Surrogate-model predictions

MoB(001) (I4₁/amd) on a MoS₂(0001) (P6₃/mmc) substrate by ML-r2SCAN+rVV10 (remark: this method failed a lab check: work of separation) -> ideal work of separation (W_sep) 0.71 J/m^2
Pm-3m FeRh(100) on P63/mmc Ti(10-11) by ML-r2SCAN+rVV10 -> ideal work of separation (W_sep) 4.56 J/m^2
NbIr(100) (P4/mmm) on an Ag₂SeO₄(001) (Fddd) substrate by ML-r2SCAN+rVV10 (remark: this method failed a lab check: work of separation) -> ideal work of separation (W_sep) 4.25 J/m^2
Hf₂Ge(112) (I4/mcm) on a TiIr₃(111) (Pm-3m) substrate by ML-r2SCAN+rVV10 -> ideal work of separation (W_sep) 4.69 J/m^2
Cmcm Fe3Al2Si4(010) on I41md NbP(001) by ML-r2SCAN+rVV10 -> ideal work of separation (W_sep) 3.66 J/m^2
Fm-3m GeTe(110) on Pm-3m SrMnO3(110) by ML-r2SCAN+rVV10 -> ideal work of separation (W_sep) 0.84 J/m^2
MnIr(110) (P4/mmm) on a TiAl₃(112) (I4/mmm) substrate by ML-r2SCAN+rVV10 -> ideal work of separation (W_sep) 4.23 J/m^2
KHoS₂(0001) (R-3m) on a Ta₃N₅(001) (Cmcm) substrate by ML-r2SCAN+rVV10 -> ideal work of separation (W_sep) 0.57 J/m^2